Properties predicted by machine learning for possibly hypothetical materials (not simulated directly)

Compound & Theory & Remark & Conduction-band edge of AlAs$_{0.125}$P$_{0.875}$ above that of In$_{0.5625}$Al$_{0.4375}$P [eV] \\
\hline
interface of Al$_{0.4375}$In$_{0.5625}$P with AlP$_{0.875}$As$_{0.125}$, (110) orientation, at the in-plane lattice constant of AlAs$_{0.125}$P$_{0.875}$ & ML-HSE06 + spin-orbit coupling & this method failed a lab check & 0.01 \\